Estimates, from a fitted model

For each compound: ML-estimated fundamental gap [eV]; ML-estimated Vickers hardness [HV]; ML-estimated linear thermal expansion coefficient [10⁻⁶ K⁻¹]; ML-estimated atomic volume Ω [Å³ per atom]; ML-estimated melting point [kelvin]
LaY(SbO4)2 4.02, 600, 8.1, 13.7, 2000
Mg(BrO3)2 5.49, 283, 37.6, 14.6, 600
KPS2 2.60, 75, 31.7, 27, 690
Na2CdN12 4.23, 136, 29.7, 14.5, 510
Ca2YTaO6 4.67, 847, 9.2, 13.1, 2600
Ho2Mg4O7 6.01, 1058, 10.2, 11.4, 2300
HfSe5 0.71, 183, 12.8, 26, 970
Cs0.9K0.1H 4.17, 92, 30.2, 32, 670